Machine-learning estimates, not calculations

[ML-HSE06] 3C-SiC, single S atom replacing C next to the B-on-Si substitution: pair binding energy (B_Si(-1) + S_C(+2) → B_Si–S_C(+1)) = 2.1 eV
[ML-predicted HSE06] monoclinic HfO2, Li interstitial paired with one Cr atom in an interstitial position at nearest-neighbour distance: binding energy of the +2 complex = -0.09 eV
[estimated HSE06] sinoite (Si2N2O), Sr substituting for Si immediately neighbouring a vacancy left by a missing Si atom: pair binding energy at total charge -2 = 2.53 eV
[ML-predicted HSE06] monoclinic ZrO2, nearest-neighbour configuration of an extra Na atom between lattice sites and a single S atom replacing O: binding energy of the complex formed via S_O(+6) + Na_i(+1) → S_O–Na_i(+7) = -0.78 eV
[ML-HSE06] hexagonal La2O3, first-neighbour pair formed by K at an interstitial site and the Cu_i defect: binding energy with the Fermi level at the conduction band's bottom = 0.27 eV
[surrogate HSE06] wurtzite ZnO, Si at a site normally held by O as a nearest neighbour of Hf substituting for Zn: binding energy associated with Hf_Zn(+2) + Si_O(+2) → Hf_Zn–Si_O(+4) = -1.24 eV
[ML-predicted HSE06] 2H-AlN, Ge occupying one Al site immediately neighbouring interstitial C: binding energy associated with Ge_Al(-1) + C_i(-2) → Ge_Al–C_i(-3) = 0.55 eV
[ML-HSE06] beta-Si3N4 in P63/m, complex of substitutional Ca on the Si sublattice and a Li_Si substitution: stabilization energy of the pair in Ca_Si(+1) + Li_Si(0) → Ca_Si–Li_Si(+1) = 2.47 eV
[ML-HSE06] alpha-Al2O3 in R-3c, Ca atom occupying an Al site next to a Mo atom occupying an Al site: fixed-charge binding energy for Ca_Al(-1) + Mo_Al(0) → Ca_Al–Mo_Al(-1) = 0.19 eV
[ML-HSE06] zinc-blende GaP, complex of Ca on the Ga site and a Cr_i interstitial: charge-conserving binding energy for Ca_Ga(-1) + Cr_i(+1) → Ca_Ga–Cr_i(0) = 0.65 eV
[ML-HSE06] CuAu-type InGaAs2, Al on the In sublattice in the first coordination shell of one H atom in an interstitial position, an ordered alloy: association energy for Al_In(0) + H_i(+1) → Al_In–H_i(+1) = 0.07 eV
[ML-predicted HSE06] zinc-blende GaAs, Si occupying one As site immediately neighbouring the Y_Ga substitutional defect: binding energy in the neutral charge state = 0.13 eV
[estimated HSE06] h-BN, interstitial Li with an empty N lattice site as its nearest neighbour: pair binding energy (v_N(-1) + Li_i(0) → v_N–Li_i(-1)) = 2.82 eV
[estimated HSE06] bulk 2H-MoS2, complex of interstitial K and substitutional Sb on the Mo site at nearest-neighbour separation: reaction energy gain for Sb_Mo(-1) + K_i(+1) → Sb_Mo–K_i(0) = 0.45 eV
[ML-estimated HSE06] alpha-quartz GeO2 in P3121, Mg_Ge-K_i complex: binding energy for Mg_Ge(-2) + K_i(+1) → Mg_Ge–K_i(-1) = 2.16 eV
[ML-predicted HSE06] zinc-blende InP, Ba in place of one In atom paired with Zn at an In site: binding energy at E_F = the valence band's top = 0.65 eV
[ML-estimated HSE06] α-quartz SiO2, nearest-neighbour configuration of N at an interstitial site and P on the Si sublattice: binding energy (positive if they attract) (between neutral defects) = 4.55 eV
[surrogate HSE06] rutile TiO2, Si_Ti substitutional defect immediately neighbouring P on the O sublattice: binding energy of the pair in charge state +7 = 1.08 eV
[surrogate HSE06] bixbyite In2O3 in Ia-3, Mo occupying one In site and a single P atom replacing O on neighbouring sites: binding energy of the complex formed via Mo_In(+2) + P_O(+5) → Mo_In–P_O(+7) = -2.87 eV
[ML-predicted HSE06] diamond-cubic Ge in Fd-3m, 1NN complex of one F atom in an interstitial position with the Te_Ge substitutional defect: E_B (neutral) = 1.54 eV
[estimated HSE06] silicon, extra Fe atom between lattice sites paired with the Ni interstitial at nearest-neighbour distance: pair binding energy at total charge 0 = 0.18 eV
[ML-HSE06] wurtzite GaN in P63mc, C in place of one Ga atom next to Sr in place of one Ga atom: fixed-charge binding energy for C_Ga(+1) + Sr_Ga(0) → C_Ga–Sr_Ga(+1) = 1.56 eV
[ML-HSE06] InGaZnO4 in P2/m, nearest-neighbour pair of an empty Zn lattice site and the Na-on-Ga substitution, an ordered alloy: complex binding energy, Na_Ga(-2) + v_Zn(-2) → Na_Ga–v_Zn(-4) = -1.26 eV
[ML-predicted HSE06] zircon-type HfSiO4, Hf monovacancy directly beside the In-on-Hf substitution: binding energy of the pair in charge state 0 = 0.38 eV